# Approximate values from a learned model for real and hypothetical materials

ML-r2SCAN predicts that the (001) facet of lead zinc selenide Pb₅ZnSe₄ in I4/m has a γ_surf of 0.20 J/m2.